Estimates from a network trained on simulations for real and hypothetical materials (not calculations):

Within ML-DFT-r2SCAN, WZr2Hf3YN8 (C2/m, monoclinic) is found to have an estimated energy band gap of 0.00 eV. the Ag(110)/1L PbI2 contact was studied in ML-r²SCAN+rVV10 with HSE06 band edges (remark: this method failed a lab check), where its Schottky barrier to the conduction band equals -0.26 eV. amorphous Al60Ca28Si12 oxide was studied in ML-r²SCAN+rVV10 (remark: a learned potential made the glass), where its E equals 100 GPa. Within ML-r²SCAN+rVV10 with HSE06 band edges, vanadium on the Zn site in ZnCd3Te4 (P-43m, cubic) (remark: further charges may be stable) is found to have an E(1+/0) - E_VBM of 0.81 eV. Within ML-DFT-r2SCAN, crystalline MoTiN2 on amorphous ZrO2 with 4.5 O/nm² between them (remark: a learned potential made the glass; this method failed a lab check) is found to have an effective work function (EWF) of 5.01 eV. non-crystalline Si0.65Al0.13Zr0.11Y0.11OxNy (N/(N+O) = 0.38) was studied in ML-r²SCAN with HSE06's shift (remark: a learned potential made the glass; this method failed a lab check), where its estimated E_g (Tauc) equals 4.08 eV. Within ML-DFT-r2SCAN, the fcc Rh(331) surface is found to have a WF of 4.78 eV. Within ML-DFT-r2SCAN, the ZrO2–InIr interface, with 7 O/nm² at the interface (remark: a learned potential made the glass; this method failed a lab check) is found to have an effective work function (EWF) of 5.04 eV. Within ML-DFT-HSE06, Mg16Hf3Ti12GeO48 (I4mm) is found to have an estimated energy band gap of 4.53 eV. the Al2O3–crystalline AuRu interface was studied in ML-DFT-r2SCAN (remark: a learned potential made the glass; this method failed a lab check), where its effective work function (EWF) equals 5.09 eV. Within ML-DFT-r2SCAN, the HfO2–crystalline Tc3AlN4 interface, with 2 O/nm² at the interface (remark: a learned potential made the glass) is found to have an unrelaxed interfacial separation energy per unit area of 3.44 J/m^2. HfMnFe21Co3Rh6 (P4/mmm) was studied in ML-DFT-r2SCAN, where its shear modulus G equals 89 GPa. Within ML-HSE06 with spin–orbit coupling, Ge/Al0.6875Ga0.3125As on InP(001) (remark: this method failed a lab check) is found to have a CBM of the second layer relative to the first layer of 0.47 eV. TiSrBaF6 (Pbcn, orthorhombic) was studied in ML-DFT-HSE06, where its estimated energy band gap equals 2.86 eV. In0.125Ga0.875As0.1875Sb0.8125/Ga0.5In0.5Sb, pseudomorphic on MgTe(001) was studied in ML-HSE06 with spin–orbit coupling (remark: this method failed a lab check), where its VBM of the first layer relative to the second layer equals 0.08 eV. Within ML-DFT-HSE06, Rb3KCs4N24 (Pmn2_1, orthorhombic) is found to have an ε_inf of 2.45.